Surrogate-model predictions

orthorhombic Cu₃Sn(001)/orthorhombic TlI(010) by surrogate r²SCAN+rVV10 (remark: this method failed a lab check: work of separation) → work per unit area to separate the interface into two free surfaces 0.5 J m-2
orthorhombic Y₄C₅(010)/monoclinic TaAs₂(201̄) by surrogate r²SCAN+rVV10 → work per unit area to separate the interface into two free surfaces 2.2 J m-2
hexagonal WSe₂(0001)/tetragonal InGaAs₂(100) [zincblende (110)] by surrogate r²SCAN+rVV10 → work per unit area to separate the interface into two free surfaces 0.3 J m-2
orthorhombic Cu₃Sn(021)/cubic Fe₃Al(110) by surrogate r²SCAN+rVV10 → work per unit area to separate the interface into two free surfaces 3.2 J m-2